# ML estimates for known or invented materials

Calculations on Zn on ZnO(10-10) with ML-DFT (r2SCAN) yield an interface energy per unit area of 0.80 J m-2.